Approximate values: calculated results with some random noise added.

For the N_O defect in hafnium zirconate (Pc, an ordered alloy), the transition level below conduction band (+2/+1) at the approximate HSE06 level of theory is about 4.11 eV.
The approximate r2SCAN result for the lowest energy found relative to the nearest pair (charge +1, 4.3 Å apart) of the (V_O–N_O) defect complex in m-zirconium oxide is 0.5 eV.
For reference, the approximate r2SCAN upper bound on the migration barrier (in all three dimensions) for interstitial Ga diffusion in zirconium oxide (P2_1/c, monoclinic, charge state +3) is about 2.29 eV.
For the segregation energy (from the interior of Si) of N_Si at the GaP/Si(001) heterointerface (1.69×10¹⁴ per cm²) (remark: another sort of site lies lower), approximate r2SCAN yields -0.47 eV.
The entry for Si on Hf's site in HfSiO4 (I41/amd) (remark: the host may rearrange around Si_Hf(+2)) records the approximate PBE0 transition level above valence band (+2/+1) as about 0.67 eV.
Using approximate r²SCAN+rVV10 with HSE06 band edges, we find that the valence offset (film less substrate) for P213 RuSi(110) on P-4m2 Ga2AsP(100) [zincblende (110)] is 0.98 eV.
The entry for In for Si in plane 2 (site 4, with 1 Ni, 2 Ge and 2 Si as neighbours) at a contact of amorphous Ni0.50(Si,Ge)0.50 on Si0.5Ge0.5, sample 4 records the approximate r²SCAN (VASP, relaxed, spin orbit: False) shift of the electron barrier as 0.1 eV.
The value we adopt for the approximate r2SCAN segregation energy per defect of a Σ17(410) grain boundary in Mo with C at interstitial site 1 is -2.40 eV.
With approximate r²SCAN (Ansatz, on VASP's structure), the shift of the electron barrier for the Se dopant occupying Si site 1 in the amorphous Ti0.50Si0.50 contact film on Si (wide sample 4, neighboring atoms: 2 Ti and 4 Si) is about 0.17 eV.
Applied to C on O's site next to Sc on Zr's site in monoclinic ZrO2 (P21/c), approximate HSE06 gives the metastable transition level below conduction band (+2/+1) as about 2.0 eV.
In the approximate r2SCAN description of substitutional Al on Ge or Si sites at the Si0.5Ge0.5/Ge(001) interface (1.55×10¹⁴ per cm²) (remark: the alloy is an ordered stand-in), the energy relative to the main interface site (in place of Ge, in the interior of Si0.5Ge0.5) is 0.3 eV.
Within the approximate HSE06 approximation, the metastable transition level below conduction band (+1/0) for Ba on Hf's site next to C on O's site in monoclinic HfO2 (P21/c) takes the value 2.9 eV.
The approximate r²SCAN+rVV10 work of separation for a tetragonal MnIr(110)/cubic BeTe(110) stack (remark: this method failed a lab check: work of separation) is about 2.11 J/m².
The transition level above valence band (0/-1) obtained with approximate HSE06 for the (Mg_Si–B_Si) defect complex in quartz (silicon dioxide) (P3_221) is 3.43 eV.
For reference, the approximate HSE06 segregation energy (from the interior of GaN) for P replacing N at the interface between AlN and the GaN(0001) substrate (2.85×10¹⁴ per cm²) is 0.0 eV.
The short answer is that the approximate HSE06 migration barrier (in all three dimensions) for Y migration by the vacancy mechanism in BN (F-43m, zinc-blende, on B's site, paired with a vacancy of B, charge -3) is 4.81 eV.
Approximate r2SCAN upper bound on the migration barrier (in all three dimensions) for Pd migration by the interstitial mechanism in GeO2 (P42/mnm, rutile, charge 0): 1.6 eV.
